Estimates from a network trained on simulations (not calculations):

hexagonal K3P (0001) deposited on tetragonal SrTiN2 (001) by ML-r²SCAN+rVV10 (remark: this method failed a lab check) => interfacial work of separation 0.45 J/m^2